Surrogate-model predictions

* m-hafnium oxide, nitrogen–tellurium defect pair (N_i–Te_O): ML-estimated DFT-HSE06 binding energy for (Te_O–N_i)^{+8} from Te_O^{+6} + N_i^{+2} (> 0 is attractive) -1.69 eV